Neural-network predictions for materials that may not exist (not calculations)

Crystal & Method & Remark & Conduction band lineup (second layer measured from the first layer) [eV] \\
\hline
Sr$_{0.5}$Pb$_{0.5}$Sn$_{0.75}$Ti$_{0.25}$O$_3$/KTaO$_3$ heterostructure on KTa$_{0.25}$Nb$_{0.75}$O$_3$(001) & an ML model of a dielectric-dependent hybrid with spin–orbit coupling & this method failed a lab check & -1.0 \\